Predictions of a model fitted to DFT for known or invented materials.

[ML-r2SCAN+U, with HSE06's ε∞] orthorhombic TbTiCoCuO6 (space group Imm2): static dielectric constant = 22.2
[ML-r2SCAN meta-GGA] trigonal Y2Zr7GeO15 (space group P312): static dielectric constant = 24.5
[ML-r2SCAN+U and HSE06] Fe4Bi4Cl3F21 (space group Amm2): static dielectric constant = 15.0
[ML-r2SCAN+U, with HSE06's ε∞] monoclinic MgFeVMo3S14 (space group P21): static dielectric constant = 9.7
[ML-HSE06 hybrid DFT] monoclinic ordered Si0.75Sn0.25O2 (space group P2): static dielectric constant = 5.52
[ML-r2SCAN and r2SCAN+rVV10] rhombohedral ordered Sn0.5Ge0.5Te (space group R3m): static dielectric constant = 32.6
[ML-r2SCAN+U and HSE06] cubic calcium orthosilicate (space group Fd-3m): static dielectric constant = 10.6
[ML-r2SCAN and r2SCAN+rVV10] K3La3HfS8 (space group R-3m): static dielectric constant = 12.3
[ML-r2SCAN+U+rVV10 and HSE06] triclinic C6H12PbO14P2 (space group P-1): static dielectric constant = 6.52
[ML-r2SCAN meta-GGA] monoclinic Sc2Cu3SbS6 (space group P21/c): static dielectric constant = 30.3
[ML-PBEsol+U] triclinic Fe2Ti2O7 (space group P-1): static dielectric constant = 30.6
[ML-HSE06 hybrid DFT] W4Se5S3 (space group R3m): static dielectric constant = 10.9